Machine-learning estimates for materials that may not exist:

With ML-r2SCAN+U, we obtain for Sr3Ti2Mn3BiO12 [P21/c, no. 14] (300 K) a lattice thermal conductivity (c) of 1.9 W/(m K).
With ML-r2SCAN+U, we obtain for NaCaMo2(HPO4)2(PO4) [C2/c, no. 15] (300 K) a lattice thermal conductivity (c) of 2.0 W/(m K).
Calculations on sodium hexafluoroplatinate [P63mc, no. 186] (300 K) with ML-r²SCAN yield a lattice thermal conductivity (c) of 1.1 W/(m K).
With ML-r²SCAN, we obtain for ZnBeO2 [Pna21] (at 300 K) a lattice thermal conductivity (c) of 25 W/(m K).
Calculations on SrAg2SnO2S2 [C2, no. 5] (300 K) with ML-r2SCAN+rVV10 yield a lattice thermal conductivity (c) of 0.7 W/(m K).
Calculations on Mg3TaCrCu6O13 [Pmmn] (at 300 K) with ML-r2SCAN+U yield a lattice thermal conductivity (c) of 9 W/(m K).
With ML-r2SCAN+U, we obtain for MnS2 [P42/mnm] (at 300 K) a lattice thermal conductivity (c) of 15 W/(m K).
Calculations on ZnIn2GeAs4 [I-42m, no. 121] (300 K) with ML-r2SCAN+rVV10 yield a lattice thermal conductivity (c) of 14 W/(m K).
Calculations on Cs3Rb2Sr9AtRh3O24 [C2/m, no. 12] (300 K) with ML-r²SCAN yield a lattice thermal conductivity (c) of 1.2 W/(m K).
With ML-r²SCAN, we obtain for the niobium magnesium gold oxide NbMg2AuO6 [R3, no. 146] (300 K) a lattice thermal conductivity (c) of 6 W/(m K).
Calculations on the lanthanum aluminum selenide La3AlSe6 [Cmc21, no. 36] (300 K) with ML-r²SCAN yield a lattice thermal conductivity (c) of 2.2 W/(m K).
With ML-r2SCAN+U, we obtain for the calcium magnesium tantalum oxide CaMgTaO6 [C2, no. 5] (300 K) a lattice thermal conductivity (c) of 2.7 W/(m K).
With ML-r²SCAN, we obtain for the lutetium manganese aluminum sulfide Lu3MnAlS7 [P63, no. 173] (300 K) a lattice thermal conductivity (c) of 2.2 W/(m K).
With ML-r2SCAN+rVV10, we obtain for Ca3Sb4 [Fdd2] (at 300 K) a lattice thermal conductivity (c) of 1.1 W/(m K).
With ML-r2SCAN+U, we obtain for GeGa2TeO8 [Cmmm] (at 300 K) a lattice thermal conductivity (c) of 29 W/(m K).
With ML-r²SCAN, we obtain for the yttrium copper hafnium oxide Y2CuHfO6 [C2/m, no. 12] (300 K) a lattice thermal conductivity (c) of 5 W/(m K).